Compound	Space group	Functional	Estimated band gap E_g [eV]
Mg₂Rh₂B (magnesium rhodium boride)	Cmce	ML-DFT-r2SCAN	0.00
GeH₄ (monogermane)	C2/c	ML-r2SCAN+rVV10	6.02